Estimated by a model fitted to DFT

formula & space group & system & functional & remark & result \\
\hline
wurtzite gallium nitride & P6$_3$mc & vanadium interstitial next to Sc at the Ga position & ML-HSE06 & shallow levels aren't counted & transition level above valence band (+3/+2) 1.19 eV \\
boron nitride & F$\bar{4}$3m & K interstitial migration, zinc-blende, q = +1 & ML-estimated r²SCAN & - & migration barrier 1.73 eV \\
monoclinic HfO2 & P21/c & Se on O's site next to interstitial Cu & ML-estimated HSE06 & shallow levels aren't counted & transition level above valence band (+4/+2) 1.34 eV \\
α-quartz silica & P3$_2$21 & Sr at the Si position next to C at the O position & surrogate HSE06 & - & binding energy (positive if they attract) (C_O(+2) + Sr_Si(0) → C_O–Sr_Si(+2)) 7.36 eV \\
3C-silicon carbide & - & Sn at the Si position next to In at the C position & ML-HSE06 & shallow levels aren't counted & transition level above valence band (0/-1) 1.64 eV \\
monoclinic gallium(III) oxide & - & Nb at the Ga position next to Mo at the Ga position & ML-HSE06 & shallow levels aren't counted & transition level above valence band (+2/+1) 2.76 eV \\
zircon-type hafnium silicate & - & vacancy on the Si sublattice next to Lu at the Si position & surrogate HSE06 & shallow levels aren't counted & transition level above valence band (0/-1) 1.67 eV \\
zinc-blende GaSb & F-43m & Ca on Ga's site next to Sb on Ga's site & ML-HSE06 & - & binding energy (positive if they attract) (Ca_Ga(-1) + Sb_Ga(+1) → Ca_Ga–Sb_Ga(0)) 0.25 eV \\
sapphire (aluminum oxide) & - & O self-interstitial next to Be at the Al position & ML-predicted HSE06 & shallow levels aren't counted & transition level above valence band (0/-1) 2.12 eV \\
cubic yttria & - & Be interstitial next to C at the O position & ML-estimated HSE06 & - & binding energy (positive if they attract) (Fermi level at the conduction band's bottom) 0.59 eV \\
zinc blende gallium arsenide & F$\bar{4}$3m & S at the As position next to P at the As position & ML-estimated HSE06 & - & binding energy (positive if they attract) (Fermi level at mid-gap) -0.01 eV \\
zirconium dioxide & P2$_1$/c & vacancy-assisted diffusion of substitutional Zn on Zr sites, monoclinic, q = -4 & ML-predicted r²SCAN & - & migration barrier 2.63 eV \\
2H-WSe2 & P63/mmc & C on Se's site next to S on Se's site & estimated HSE06 & shallow levels aren't counted & transition level above valence band (0/-1) 0.49 eV \\
alpha-tin monoxide & - & S at the O position next to C at the O position & surrogate HSE06 & shallow levels aren't counted & transition level above valence band (+4/+1) 0.18 eV \\
zinc blende Si$_{0.5}$Ge$_{0.5}$ & - & N interstitial next to Cu at the Ge position, an ordered alloy & ML-estimated HSE06 & - & binding energy (positive if they attract) (between neutral defects) 1.37 eV \\
rutile tin dioxide & P4$_2$/mnm & Ti at the Sn position next to Si at the Sn position & ML-HSE06 & shallow levels aren't counted & transition level above valence band (+1/0) 0.73 eV \\